Values estimated by a neural network for materials that may not exist (not calculations)

ML-r2SCAN+rVV10 predicts that glassy Ge0.49Sn0.37In0.14O1.93 (remark: a learned potential made the glass) has a formation energy of -1.71 eV/atom. ML-r2SCAN+rVV10 gives glassy Sb0.41Se0.33Te0.23S0.03 (remark: a learned potential made the glass) a formation energy of -0.11 eV/atom. ML-r2SCAN+rVV10 predicts that glassy silicon aluminum oxynitride (Al/(Si+Al) = 0.07, N/(N+O) = 0.19) (remark: a learned potential made the glass) has a formation energy of -2.53 eV/atom. ML-r2SCAN+rVV10 predicts that glassy Se0.46Ge0.32Si0.22 (remark: a learned potential made the glass) has a formation energy of -0.14 eV/atom. ML-r2SCAN+rVV10 predicts that amorphous Si46Ca43Mg11 oxide (remark: a learned potential made the glass) has a formation energy of -3.19 eV/atom. ML-r2SCAN+rVV10 predicts that glassy Te0.46S0.27Ag0.14Se0.13 (remark: a learned potential made the glass) has a formation energy of 0.10 eV/atom. ML-DFT (r2SCAN) predicts that non-crystalline Al0.7Fe0.15Ta0.15 (remark: a learned potential made the glass) has a formation energy of -0.01 eV/atom. ML-r2SCAN+rVV10 gives glassy silicon aluminum boron oxynitride (Al/(Si+Al+B) = 0.31, B/(Si+Al+B) = 0.06, N/(N+O) = 0.5) (remark: a learned potential made the glass) a formation energy of -1.99 eV/atom. ML-r2SCAN+rVV10 predicts that amorphous Pt61Hf39 oxide (remark: a learned potential made the glass) has a formation energy of -2.22 eV/atom. ML-r2SCAN+rVV10 gives glassy In0.45Te0.45Se0.1 (remark: a learned potential made the glass) a formation energy of -0.36 eV/atom. ML-r2SCAN+rVV10 gives amorphous Nb51Hf30La19 oxide (remark: a learned potential made the glass) a formation energy of -3.30 eV/atom. ML-r2SCAN+rVV10 gives amorphous B59Zn24Sr17 oxide (remark: a learned potential made the glass) a formation energy of -2.50 eV/atom.